Predictions of a model fitted to DFT:

Crystal	Symmetry	Method	Estimated least direct gap [eV]
monoclinic CaInGaSnN4	No. 7	ML-r2SCAN+rVV10	1.23
ZnH11C9N5O9	P-1	ML-HSE06	4.20
Cs2Np2SeS3	P3m1	ML-r2SCAN+rVV10	0.49
trigonal BaNiO2	No. 152	ML-r2SCAN0	3.57
monoclinic Cs2Sr3Br8	No. 12	ML-HSE06	5.77
C12H14CoF2N2O8	C2/m	ML-r2SCAN+rVV10	1.82
triclinic Rb2Ir(OH)6	No. 2	ML-r2SCAN+rVV10	0.63
NaScGe2O6	C2/c	ML-r2SCAN+U	4.48
monoclinic NaIrF5	No. 15	ML-r²SCAN	0.71
hexagonal AlNbO4	No. 186	ML-r²SCAN	4.53
monoclinic BaFe6As4O20	No. 6	ML-r2SCAN+U	2.41
triclinic C8H6Ga2Se2	No. 2	ML-r2SCAN+rVV10	2.94